A fitted model's guesses for possibly hypothetical materials

amorphous B0.9Lu0.1O1.95 on monolayer WS2 by ML-r2SCAN with hybrid band edges (remark: a learned potential made the glass; this method failed a lab check) → conduction band offset (CBO, the insulator minus the semiconductor) 2.90 eV
a-SiO2/a-HfO2 interface with Mg–Rb oxide interlayer (cation ratio 75:25) by ML-DFT (r2SCAN) (remark: a learned potential made the glass; this method failed a lab check; the HfO2 is largely crystalline) → change in threshold voltage -0.859 V